Estimated by a model fitted to DFT

estimated r²SCAN+rVV10 gives cubic SnF$_3$(111) covered by tetragonal Ti$_2$N(210) (remark: this method failed a lab check: work of separation) a work of separation per unit area of 3.2 J m-2.